Properties predicted by machine learning.

Formula & Space group & System & Theory & Remark & Result \\
\hline
Cd₂Si₂As₃P & C2, #5 & Cd-on-Si antisite defect (Cd_Si), Δμ at the growth limit of lowest defect ΔH_f & ML-r2SCAN with HSE06 band edges & further charges may be stable & formation energy (E_F = E_g/2) 1.2 eV \\
Y₃MnS₆ & Cmc2₁, #36 & Sr replacing Y (Sr_Y), Δμ at the growth limit of lowest defect ΔH_f & ML-r2SCAN with HSE06 band edges & further charges may be stable & formation energy (E_F = E_g/2) 0.8 eV \\
BaHf4O9 & P321 & interstitial O, in the growth that favours it most & ML-r2SCAN with HSE06 band edges & further charges may be stable & formation energy (E_F = E_g/2) 1.1 eV \\
Ba₃Y₂O₆ & I4/mmm, #139 & H interstitial (Hᵢ) & an ML model of the study of a defect (r2SCAN, against HSE06's band edges) & further charges may be stable & defect formation energy at mid-gap under the most favorable growth conditions 0.4 eV \\
SnGe₇ & P4̄3m, #215 & Bi replacing Ge (Bi_Ge) & an ML model of the study of a defect (r2SCAN, against HSE06's band edges) & further charges may be stable & defect formation energy at mid-gap under the most favorable growth conditions 0.9 eV \\
BeAs₄ & P4₁2₁2, #92 & C replacing As (C_As), Δμ at the growth limit of lowest defect ΔH_f & ML-r2SCAN with HSE06 band edges & further charges may be stable & formation energy (E_F = E_g/2) 2.5 eV \\
Mg₂Al₄W₅O₁₈ & Cccm, #66 & Mg vacancy (V_Mg), Δμ at the growth limit of lowest defect ΔH_f & ML-r2SCAN with HSE06 band edges & further charges may be stable & formation energy (E_F = E_g/2) 1.4 eV \\
BaSr₂Ti₂GeO₉ & P4/mmm, #123 & native O interstitial (Oᵢ), Δμ at the growth limit of lowest defect ΔH_f & ML-r2SCAN with HSE06 band edges & further charges may be stable & formation energy (E_F = E_g/2) 2.9 eV \\
YCu3Sc2S6 & P31m & S vacancy, in the growth that favours it most & ML-r2SCAN+rVV10 with HSE06 band edges & further charges may be stable & formation energy (E_F = E_g/2) 2.7 eV \\
Mg₃SeS₂ & Immm, #71 & Na replacing Mg (Na_Mg), Δμ at the growth limit of lowest defect ΔH_f & ML-r2SCAN with HSE06 band edges & further charges may be stable & formation energy (E_F = E_g/2) -0.4 eV \\
GaAl7O12 & R-3 & N on O's site, in the growth that favours it most & ML-r2SCAN with HSE06 band edges & further charges may be stable & formation energy (E_F = E_g/2) 2.5 eV \\
barium molybdate (BaMoO₄) & I4₁/a, #88 & C replacing O (C_O), Δμ at the growth limit of lowest defect ΔH_f & ML-r2SCAN with HSE06 band edges & further charges may be stable & formation energy (E_F = E_g/2) 3.6 eV \\
InGaAlSb₃ & Imm2, #44 & Mg replacing In (Mg_In), Δμ at the growth limit of lowest defect ΔH_f & ML-r2SCAN+rVV10 with HSE06 band edges & further charges may be stable & formation energy (E_F = E_g/2) 0.2 eV \\
GaAlO₃ & R3c, #161 & Pt interstitial (Ptᵢ) & an ML model of the study of a defect (r2SCAN, against HSE06's band edges) & further charges may be stable & defect formation energy at mid-gap under the most favorable growth conditions 6.7 eV \\
MgBe₂Te₂Se & P3m1, #156 & Cl interstitial (Clᵢ) & an ML model of the study of a defect (r2SCAN+rVV10, against HSE06's band edges) & further charges may be stable & defect formation energy at mid-gap under the most favorable growth conditions 2.4 eV \\
SrMgSbF & P4/nmm, #129 & H interstitial (Hᵢ), Δμ at the growth limit of lowest defect ΔH_f & ML-r2SCAN with HSE06 band edges & further charges may be stable & formation energy (E_F = E_g/2) 1.6 eV \\